rhombohedral CaSiO₃ (space group R3̄) / ML-r²SCAN / low-frequency dielectric constant: 11.2
GdP4 (space group C2/c) / ML-r²SCAN / low-frequency dielectric constant: 15.7